Estimated by a model fitted to DFT

Task: estimate the ML-HSE06 result for Ti on the Hf sublattice and In at a site normally held by Hf on neighbouring sites in HfO2 (Pca21) (remark: shallow levels aren't counted).
Answer: +1/0 charge-state transition energy above the VBM 0.6 eV

Q: What does estimated HSE06 give for a complex of B at a site normally held by C and Ru substituting for Si at nearest-neighbour separation in 4H-SiC (remark: shallow levels aren't counted)?
A: The thermodynamic -1/-2 level above the valence band is 3.06 eV.